Machine-learning estimates for possibly hypothetical materials

ML-r2SCAN+rVV10 predicts that a-Si0.7Nb0.23Ti0.07O2.12 (remark: a learned potential made the glass) has a ΔEf of -2.95 eV per atom.
ML-r2SCAN+rVV10 predicts that a (010)-oriented C14H16F5N3O surface (P-1, No. 2) (from the bulk band edges) has an ionisation energy of 5.55 eV.